Machine-learning estimates for materials that may not exist (not first-principles results).

| compound | space group | method | ε1 at 633 nm |
|---|---|---|---|
| Cu3AuB | C2/m | ML-r²SCAN | -9.1 |